1. Cd12 Co8 Mn1 S31 Zn6 (P$\bar{1}$): ML-r2SCAN modulus of rigidity (G) 22.8 GPa
2. ordered SrPt$_{2}$Sb$_{0.5}$As$_{1.5}$ (P$\bar{4}$m2): ML-PBEsol modulus of rigidity (G) 25.6 GPa
3. Cl4 O4 Te1 Zn3 (Pmn2$_{1}$): ML-r2SCAN+rVV10 modulus of rigidity (G) 19.8 GPa
4. Si1 Y1 Zn1 (R$\bar{3}$m): ML-r2SCAN modulus of rigidity (G) 62 GPa
5. Ba1 K2 O16 P4 V2 (C2/m): ML-r2SCAN+U modulus of rigidity (G) 36.6 GPa
6. Li2MoS3 (C2/m): ML-r2SCAN modulus of rigidity (G) 39.8 GPa
7. Au5 Cu2 Ga8 Ni2 Rh1 (P4/mmm): ML-r2SCAN modulus of rigidity (G) 25.8 GPa
8. Ca1 Ge2 Li1 (I4/mmm): ML-r2SCAN+rVV10 modulus of rigidity (G) 32.8 GPa